Neural-network predictions for real and hypothetical materials (not calculations).

[ML-r2SCAN] Ni7 Pd1 Sn8 (#2): formation energy = -0.22 eV/atom